Machine-learning estimates, not calculations

Q: What does ML-estimated HSE06 give for Hf on Ga's site next to Nb on Ga's site in β-Ga2O3 in C2/m?
A: The binding energy (positive if they attract) (Hf_Ga(+1) + Nb_Ga(0) → Hf_Ga–Nb_Ga(+1)) is 0.14 eV.

Q: What does ML-predicted HSE06 give for Mg on Hf's site next to Ni on Hf's site in HfO2 in Pca21?
A: The binding energy (positive if they attract) (Mg_Hf(0) + Ni_Hf(0) → Mg_Hf–Ni_Hf(0)) is 1.36 eV.